Surrogate-model predictions

LiTaO3 (space group R3c), S migration by the interstitial mechanism, rhombohedral, charge -2
functional: ML-estimated r2SCAN meta-GGA
migration barrier: 1.2 eV

La2 O3 (space group P$\bar{3}$m1, trigonal), migration of the Sn interstitial, hexagonal, +2 charge state
functional: ML-estimated r2SCAN meta-GGA
migration barrier: 1.09 eV

TiC (space group Fm-3m), H migration by the vacancy mechanism, rock-salt, on C's site, paired with a vacancy of C
functional: ML-predicted r2SCAN meta-GGA
migration barrier: 2.45 eV

ZnSe (space group F-43m), Ti migration by the vacancy mechanism, zinc-blende, on Zn's site, paired with a vacancy of Zn, charge -3
functional: estimated r2SCAN meta-GGA
migration barrier: 1.56 eV

Hf1 O2 (space group P2$_{1}$/c, monoclinic), migration of the B interstitial, monoclinic, -1 charge state
functional: surrogate r2SCAN meta-GGA
migration barrier: 1.62 eV

O2 Ti1 (space group I4$_{1}$/amd, tetragonal), V$_{\mathrm{O}}$-mediated I$_{\mathrm{O}}$ diffusion, anatase, +3 charge state
functional: ML-predicted r2SCAN meta-GGA
migration barrier: 2.29 eV

O2 Zr1 (space group P4$_{2}$/nmc, tetragonal), migration of the As interstitial, tetragonal, +1 charge state
functional: estimated HSE06 hybrid DFT
migration barrier: 1.44 eV

Si (space group Fd-3m), W migration by the interstitial mechanism, diamond-cubic, charge +1
functional: surrogate HSE06 hybrid DFT
migration barrier: 1.86 eV

C1 Si1 (space group F$\bar{4}$3m, cubic), V$_{\mathrm{Si}}$-mediated Ta$_{\mathrm{Si}}$ diffusion, 3C, neutral
functional: surrogate r2SCAN meta-GGA
migration barrier: 4.78 eV

ZnO (space group P63mc), Pd migration by the interstitial mechanism, wurtzite, charge +2
functional: estimated r2SCAN meta-GGA
migration barrier: 0.98 eV

Mg1 O1, V$_{\mathrm{O}}$-mediated P$_{\mathrm{O}}$ diffusion, +1 charge state
functional: ML-predicted HSE06 hybrid DFT
migration barrier: 3.08 eV

Al1 La1 O3 (space group R$\bar{3}$c, rhombohedral), migration of the Pt interstitial, rhombohedral, neutral
functional: ML-predicted HSE06 hybrid DFT
migration barrier: 1.33 eV